Estimated by a model fitted to DFT

bulk 2H-WSe2, As hopping between interstitial positions, charge state -1 by ML-predicted r2SCAN meta-GGA -> migration barrier 1.13 eV
diamond-cubic C, diffusion of the Ag_C-V_C complex, charge state 0 by estimated r2SCAN meta-GGA -> migration barrier 7.92 eV
bixbyite Y2O3, B hopping between interstitial positions, charge state +3 by ML-r2SCAN meta-GGA -> migration barrier 1.73 eV
monoclinic HfO2, W hopping between interstitial positions, charge state +4 by estimated HSE06 hybrid DFT -> migration barrier 2.85 eV
zinc-blende SiC, F–B defect pair (F_i–B_C) by ML-HSE06 hybrid DFT -> binding energy (positive if they attract) (B_C(0) + F_i(+1) → B_C–F_i(+1)) 2.08 eV
low quartz (SiO2), S–Lu defect pair (S_O–Lu_Si) by estimated HSE06 hybrid DFT (remark: shallow levels aren't counted) -> transition level above valence band (+2/+1) 1.35 eV
zircon-type ZrSiO4, Nb–F defect pair (Nb_Zr–F_O) by ML-predicted HSE06 hybrid DFT -> binding energy (positive if they attract) (between neutral defects) 0.94 eV
ZrHfO4 in #7, vacancy–Sr defect pair (V_Zr–Sr_Hf), chemically ordered alloy by estimated HSE06 hybrid DFT (remark: shallow levels aren't counted) -> transition level below conduction band (-4/-6) 3.07 eV
rhombohedral YOF, Cr hopping between interstitial positions, charge state +2 by ML-predicted r2SCAN meta-GGA -> migration barrier 1.86 eV
GaAs, Mn–C defect pair (Mn_Ga–C_As) by estimated HSE06 hybrid DFT -> binding energy (positive if they attract) (C_As(-1) + Mn_Ga(-1) → C_As–Mn_Ga(-2)) -0.36 eV
tetragonal ZrO2, Ag hopping between interstitial positions, charge state +1 by estimated r2SCAN meta-GGA -> migration barrier 1.63 eV
ZnO, B hopping between interstitial positions, charge state -1 by ML-HSE06 hybrid DFT -> migration barrier 1.42 eV